Estimates, from a fitted model

For each compound: ML-estimated fundamental gap [eV]; ML-estimated static permittivity
MnMoN2 0.99 25
V2Zn3Se7 1.04 13
Ni(CdS3)2 1.50 14
LiYbS2 2.70 14
K2AgP3S6 2.35 9
Na4Cr2SO8 2.87 7.4
tetragonal CdBi2Se4 (I-4, no. 82) 0.62 61
Zn2W3O8 1.81 13